Rough figures, taken from calculations and perturbed at random.

Question: For the β-(Al0.375Ga0.625)2O3/β-AlIn0.25Ga0.75O3 heterojunction, pseudomorphic on β-Ga2O3(−201) (remark: this method failed a lab check: barrier for holes), what is the barrier height for holes going from β-Al0.75Ga1.25O3 to β-AlIn0.25Ga0.75O3 in approximate dielectric-dependent hybrid with spin–orbit coupling? Answer: -0.05 eV.
Modelling AlP/Al0.125Ga0.875P on GaP(001) with approximate HSE06 with spin–orbit coupling, one finds that the barrier height for holes going from AlP to Al0.125Ga0.875P is about -0.55 eV.
With approximate HSE06 with spin–orbit coupling, the barrier height for holes going from GaAs0.75P0.25 to Si0.125Ge0.875 for the GaAsP (25% P)/SiGe (87.5% Ge) heterojunction, pseudomorphic on Ge(110) is about -0.7 eV.
We consider the CdTe/Hg0.4375Cd0.3125Mg0.25Se0.125Te0.875 heterojunction, pseudomorphic on CdTe(110), for which the approximate HSE06 with spin–orbit coupling barrier height for holes going from CdTe to Hg0.4375Cd0.3125Mg0.25Se0.125Te0.875 is -0.06 eV.
Turning to the GaAs/Hg0.1875Zn0.8125S0.5Se0.5 heterojunction, pseudomorphic on GaAs(110), the approximate HSE06 with spin–orbit coupling barrier height for holes going from GaAs to Hg0.1875Zn0.8125S0.5Se0.5 amounts to 1.2 eV.
Density functional theory with approximate HSE06 with spin–orbit coupling puts the barrier height for holes going from Hg0.625Zn0.1875Cd0.1875S0.125Se0.875 to Hg0.125Cd0.875S0.0625Se0.875Te0.0625 for Hg0.625Zn0.1875Cd0.1875S0.125Se0.875/Hg0.125Cd0.875S0.0625Se0.875Te0.0625 on GaSb(001) at about 0.0 eV.
